Provenance: each value below was estimated by a machine-learned model emulating the named method, and none was calculated or measured. Some random noise has been added.

According to ML-estimated r2SCAN+rVV10, the work of separation after relaxation for an overlayer of Nb(110) on B-terminated Ta2B(001) with 12.0 atoms/nm² of O at the buried interface (remark: this method has passed no lab check, and failed one on pairs that react) equals 1.4 J m-2.
The interfacial work of separation that ML-estimated r2SCAN+rVV10 assigns to Sn(100) deposited over 7.9 Mg atoms per square nanometre on Nb2O5(111) (remark: this method failed a lab check: a work of adhesion's change between two substrates) is about 1.64 J m-2.
If you need the work of separation (relaxed separated slabs minus the joined interface, per unit area, with the impurity on its preferred side) for Be(0001) bonded to B-terminated NbB2(0001) with Al at a dose of 1.2e15 cm^-2 in between (remark: not checked against measurements), ML-estimated r2SCAN gives 2.64 J m-2.
ML-estimated r2SCAN puts the relaxed separation work (lower of the values for leaving the impurity on the film or on the substrate) for Ru(0001) deposited over 0.17 ML of N on BaSO4(100) (remark: not checked against measurements) at 0.3 J m-2.
Result for the Rh(111)/Li2O(111) interface with 7.4 atoms/nm² of S (remark: this method failed a lab check: a work of adhesion's change between two substrates), ML-estimated r2SCAN+rVV10 level, relaxed film-substrate work of separation: 0.54 J m-2.
The ML-estimated r2SCAN+rVV10 number for the film-substrate work of separation (including relaxation, with the impurity remaining on the surface where it is more stable) of a film of In(101) on Ni2Si(210) with P impurities at 2.4e14 cm⁻² at the interface (remark: this method has passed no lab check, and failed one on pairs that react) is about 1.7 J m-2.
For reference, the ML-estimated r2SCAN+rVV10 relaxed separation work (lower of the values for leaving the impurity on the film or on the substrate) for TiAl(101) deposited over 3.3e14 Ti atoms per square centimetre on tetragonal zirconia-type HfO2(101) (remark: this method failed a lab check: a work of adhesion's change between two substrates) is 1.3 J m-2.
Using ML-estimated r2SCAN, we find that the relaxed work of separation (impurity left on the energetically preferred surface) for Mo(110) in contact with LiF(001) across an interface containing H at 2/3 monolayer coverage (remark: not checked against measurements) is 0.0 J m-2.
